Learned estimates of DFT results for possibly hypothetical materials (not first-principles results).

[ML-r²SCAN] BrO6TiZn2 in R3: effective hole mass = 3.4 m0
[ML-r²SCAN+rVV10 with HSE06 band edges] I4/mmm HfH2(112) on C2/m In2Ge2O7(010) (remark: this method failed a lab check): n-type barrier height = 0.04 eV
[ML-r²SCAN+rVV10] sodium (110) in contact with Al-terminated lithium aluminate (101) (γ-LiAlO2 type) (remark: this method failed a lab check): separation work = 1.14 J/m^2
[ML-r²SCAN] Ni2SbY6 in Immm: E_form = -0.48 eV/atom
[ML-r²SCAN] F6PaRb in Cmme: clamped-ion dielectric permittivity ε(∞) = 2.24
[ML-r²SCAN+U] As3Gd4O9P in P4_12_12: electron effective mass m* = 2.73 m0
[ML-HSE06 + SOC] GaAs1−xSbx (x = 0.3125)–Hg0.25Zn0.25Cd0.0625Mg0.4375Se heterointerface, (001) orientation, at the in-plane lattice constant of InP (remark: this method failed a lab check): VBO (first layer − the second layer) = 1.29 eV
[ML-r²SCAN+rVV10 on a learned potential's paths] AlBa12Pd5 in C2/m, Ba vacancy migration, path: the easiest: activation energy for migration = 0.57 eV